# Values estimated by a neural network for known or invented materials

| Formula | Space group | Functional | Absorptive part of the interband relative permittivity at 3 eV |
|---|---|---|---|
| Pd₃In₇ | C2/m | ML-DFT (r2SCAN) | 10.1 |
| Ba3Ir9In2 | Immm | ML-DFT (r2SCAN) | 13.6 |
| Ga₆CuBIr | P1 | ML-DFT (r2SCAN) | 19.6 |
| ZrSbS₂ | R-3m | ML-DFT (r2SCAN) | 6.34 |
| Ca2AlGe3 | Pnma | ML-DFT (r2SCAN) | 17.8 |
| HoIrBa₆ | P4/mmm | ML-DFT (r2SCAN) | 5.57 |
| SrCP | P4/nmm | ML-r2SCAN+rVV10 | 2.47 |
| Y₃MnGa₃Sn₂ | P-62m | ML-DFT (r2SCAN) | 18.0 |
| Y₆AsP₂S₃ | P-6 | ML-DFT (r2SCAN) | 4.72 |
| ScRuB4 | Pbam | ML-DFT (r2SCAN) | 15.5 |
| Au₂Pd₄AgGe₃ | P-4m2 | ML-DFT (r2SCAN) | 10.0 |
| TiRhAu2 | I4/mmm | ML-DFT (r2SCAN) | 25.8 |
| BaGe₉Ir₄Pt₆ | R3 | ML-DFT (r2SCAN) | 18.5 |
| Mg2Pd2In | P4/mbm | ML-DFT (r2SCAN) | 7.24 |
| V₃Si₂BRu₃Rh₃ | F-43m | ML-DFT (r2SCAN) | 26.6 |
| Fe3Cu12NiO24 | R3 | ML-r2SCAN+U | 9.6 |
| V14In6Fe2Si3Pd24 | C2/m | ML-DFT (r2SCAN) | 15.5 |
| Ca₂Pd₃GeP₄ | P-4m2 | ML-DFT (r2SCAN) | 10.9 |
| Au₄ZnAl | F-43m | ML-DFT (r2SCAN) | 9.8 |
| Ni2RhGe | I4/mmm | ML-DFT (r2SCAN) | 12.6 |
| ZrTi₅C₆ | C2/m | ML-DFT (r2SCAN) | 15.4 |
| Sc4Pd2ReGa | R-3m | ML-DFT (r2SCAN) | 10.8 |
| CrCo₄W | P4/mmm | ML-DFT (r2SCAN) | 24.1 |
| NdZrGe | I4/mmm | ML-DFT (r2SCAN) | 11.8 |